Estimated by a model fitted to DFT

We ran surrogate HSE06 on a nearest-neighbor pair of phosphorus substituting for gallium and copper substituting for gallium in beta-Ga2O3 [C2/m] and found that its charge-conserving binding energy for Cu_Ga(-1) + P_Ga(+2) → Cu_Ga–P_Ga(+1) is 1.17 eV.

When a Li_i interstitial beside a N vacancy in wurtzite GaN is calculated with ML-estimated HSE06 (remark: shallow levels aren't counted), the transition level above valence band (+2/+1) is 2.38 eV.

We ran ML-HSE06 on Si substituting for Al and substitutional Te on the N site on neighbouring sites in wurtzite AlN [P63mc] and found that its association energy for Si_Al(+1) + Te_N(+1) → Si_Al–Te_N(+2) is -0.37 eV.

When the nearest-neighbour configuration of substitutional Sb on the Sn site and one N atom in an interstitial position in rutile SnO2 is calculated with estimated HSE06 (remark: shallow levels aren't counted), the +4/+3 thermodynamic level (from VBM) is 0.27 eV.

We ran ML-HSE06 on a vacancy on the Zr sublattice directly beside C at an interstitial site in monoclinic ZrO2 (remark: shallow levels aren't counted) and found that its E(+2/0) − E_VBM is 1.44 eV.

When Se(O) diffusing via V(O) in the +2 charge state in Y3Al5O12 (garnet) is calculated with ML-predicted r2SCAN, the activation energy for migration is 2.12 eV.

When the nearest-neighbour configuration of one Ti atom in place of a host Zr atom and the Ca-on-Zr substitution in ZrSiO4 [I41/amd] is calculated with ML-HSE06, the binding energy (positive if they attract) (Ca_Zr(+1) + Ti_Zr(0) → Ca_Zr–Ti_Zr(+1)) is 0.33 eV.

We ran ML-r2SCAN on N in interstitial configuration [+1] in SiO2 [P3221] (α-quartz) and found that its migration barrier is 1.48 eV.

When P at a site normally held by Hf and a single S atom replacing O side by side in monoclinic HfO2 is calculated with ML-HSE06 (remark: shallow levels aren't counted), the transition level above valence band (-1/-3) is 5.02 eV.

When Ca substituting for Ga as a nearest neighbour of substitutional As on the In site in InGaZnO4 [P2/m] (an ordered alloy) is calculated with surrogate HSE06 (remark: shallow levels aren't counted), the +2/+1 thermodynamic level (from VBM) is 0.08 eV.

We ran ML-HSE06 on Be replacing a Zn atom next to a Cl_i interstitial in zinc-blende ZnS [F-43m] and found that its energy released by the reaction Be_Zn(0) + Cl_i(+1) → Be_Zn–Cl_i(+1) is 0.62 eV.

We ran ML-HSE06 on Te at a Ge site next to a Ge vacancy in germanium (remark: shallow levels aren't counted) and found that its position of the 0/-1 level above the VBM is 0.23 eV.

When the B_In-Cu_i complex in zinc-blende InP [F-43m] is calculated with ML-HSE06, the binding energy (positive if they attract) (B_In(0) + Cu_i(+1) → B_In–Cu_i(+1)) is 0.19 eV.

When a complex of substitutional Al on the Ge sublattice and Si on the O site in rutile GeO2 is calculated with estimated HSE06 (remark: shallow levels aren't counted), the ε(-1/-2) above the valence band maximum is 3.23 eV.

When Ta substituting for W beside substitutional Ta on the W sublattice in bulk 2H-WSe2 is calculated with ML-estimated HSE06, the binding energy (positive if they attract) (Fermi level at the valence band's top) is -0.15 eV.

We ran ML-estimated HSE06 on substitutional S on the O site directly beside the Na-on-Be substitution in wurtzite BeO and found that its stabilization energy of the pair in Na_Be(-1) + S_O(-2) → Na_Be–S_O(-3) is -0.31 eV.